Machine-learning estimates, not calculations

[ML-HSE06] Ge (germanium), complex formed by an interstitial vanadium atom and substitutional arsenic: binding energy (positive if they attract) (As_Ge(+1) + vanadium_i(0) → As_Ge–vanadium_i(+1)) = 0.23 eV
[ML-predicted HSE06] θ-Al2O3, P-on-Al substitution in the first coordination shell of interstitial Cu: binding energy of the -3 complex = 1.64 eV
[ML-estimated HSE06] ferroelectric orthorhombic HfO2, Na substituting for Hf paired with a missing O atom: stabilization energy of the pair in Na_Hf(-3) + v_O(+1) → Na_Hf–v_O(-2) = 1.42 eV
[surrogate HSE06] wurtzite GaN, F on N's site next to interstitial Ni: energy lowering upon pairing, F_N(0) + Ni_i(0) → F_N–Ni_i(0) = 0.75 eV
[ML-estimated HSE06] HfZrO4 (space group Pc), complex of Be in place of one Zr atom and a Li atom at an interstitial site, an ordered alloy: binding energy for Be_Zr(+1) + Li_i(+1) → Be_Zr–Li_i(+2) = 0.97 eV
[estimated HSE06] CuAu-I ordered InGaAs2 (space group P-4m2), nearest-neighbor pair of substitutional Sc on the Ga sublattice and Ca on the In site, an ordered alloy: stabilization energy of the pair in Ca_In(-1) + Sc_Ga(0) → Ca_In–Sc_Ga(-1) = -0.07 eV
[ML-predicted HSE06] crystalline InGaZnO4, with Ga and Zn ordered in rows, Lu-on-In substitution next to a single Si atom replacing Ga: pair binding energy (Lu_In(0) + Si_Ga(+1) → Lu_In–Si_Ga(+1)) = 0.09 eV
[estimated HSE06] zinc-blende Si0.5Ge0.5, As-for-Ge substitution adjacent to interstitial vanadium, an ordered alloy: E_b for As(Ge)[+1] + vanadium(i)[+1] → (As(Ge)-vanadium(i))[+2] (positive means attraction) = -0.17 eV